# Output of a DFT surrogate for materials that may not exist (not calculations)

[ML-r2SCAN+rVV10] Rb5AuI4 (rubidium gold iodide) (I4/mmm, no. 139): hole mass = 1.59 mₑ
[ML-r²SCAN] YO2 (yttrium oxide) (I4/mmm, no. 139): hole mass = 1.53 mₑ